compound, space group, system, functional, remark, result
amorphous 47.3HfO2–45.2SiO2–7.5Y2O3 (mol%), -, -, ML-r2SCAN+rVV10, a learned potential made the glass, per-atom formation energy -3.41 eV per atom
In0.1875Ga0.8125N/In0.125Al0.875N on In0.1875Ga0.8125N(0001), -, -, ML-HSE06 with spin–orbit coupling, this method failed a lab check, VBO (In0.1875Ga0.8125N − In0.125Al0.875N) 0.47 eV
amorphous 70.1SiO2–13Sc2O3–9.7Al2O3–7.1Y2O3 (mol%), -, -, ML-r²SCAN, a learned potential made the glass, predicted gap with tail states 4.45 eV
GaMg4Pd, No. 97, -, ML-r²SCAN, -, rigidity modulus 22.0 GPa
amorphous Si17Ge19Sb4S60, -, -, ML-r2SCAN+D3, a learned potential made the glass, ΔE_form -0.41 eV per atom
In5S2Se6Tl, No. 29, -, ML-r²SCAN, without LO-TO splitting, ω_max(Γ) 315 cm^-1
Hf0.9Ta0.1O1.25N0.53/1L WS2 interface, -, -, ML-r2SCAN with hybrid band edges, a learned potential made the glass; this method failed a lab check, conduction-band offset ΔE_c (Hf0.9Ta0.1O1.25N0.53 relative to WS2) 1.36 eV
As2InY, No. 156, "Y on the In site, in the growth limit that most favours this defect", ML-r2SCAN with HSE06 band edges, further charges may be stable, energy of defect formation with the Fermi level at the gap centre 1.00 eV
GeHgLi2S3Se, No. 15, -, ML-r²SCAN, -, high-frequency dielectric constant 5.42
amorphous 63TiO2–19HfO2–18ZrO2 (mol%), -, -, ML-r2SCAN with HSE06's shift, a learned potential made the glass; this method failed a lab check, predicted Tauc gap energy E_T 4.14 eV
bilayer Nb2CS2, -, -, ML-r2SCAN+rVV10, this method failed a lab check, work of adhesion (W_ad) 0.384 J/m²
BaCa5Te6, No. 12, "La dopant on a Ba site, in the growth limit that most favours this defect", ML-r2SCAN+rVV10 with HSE06 band edges, further charges may be stable, energy of defect formation with the Fermi level at the gap centre -0.91 eV
DySb7Te12, No. 12, "Dy and Sb on each other's sites, charge: 0", ML-r2SCAN+rVV10, -, close anti-site pair energy -0.04 eV
Ti3Ni2Pt3, Imm2, -, ML-r²SCAN, -, rigidity modulus 72 GPa
Bi(0001) on top of YAlO3(001) (orthorhombic perovskite structure), -, -, ML-r2SCAN+rVV10 with HSE06 band edges, -, n-SBH 3.82 eV
ZnSiHgGeP4, I-4, Ge vacancy, ML-HSE06, further charges may be stable, (+/0) thermodynamic transition level above the valence band edge 0.63 eV
Co3In3P4, P21/m, -, ML-r2SCAN+rVV10, -, rigidity modulus 53 GPa
"junction between β-Al0.5Ga1.5O3 and β-Al1.25In0.25Ga0.5O3, strained to β-Al2O3 (001)", -, -, an ML model of a dielectric-dependent hybrid with spin–orbit coupling, this method failed a lab check, CBO (β-Al1.25In0.25Ga0.5O3 − β-Al0.5Ga1.5O3) 0.22 eV
Bi2S5, No. 12, "(110) face, from the bulk band edges", ML-HSE06, -, IP 5.42 eV
Pu2Th6ZrTi3N16, P3, -, ML-r²SCAN, -, formation energy -1.78 eV per atom
InIrMn5Sc2Si2, No. 127, (100) face, ML-r²SCAN, -, vacuum work function 3.97 eV
Ag3In2La3SiTa3, No. 10, (011) face, ML-RPBE, -, RPBE ΔE_ads(*H) -0.70 eV
F6MnRb2V, No. 225, -, ML-r2SCAN+rVV10, -, bulk modulus B_0 75 GPa
amorphous As97La3 oxynitride with 16% N, -, -, an ML model of a learned potential, -, ρ 3.95 g cm⁻³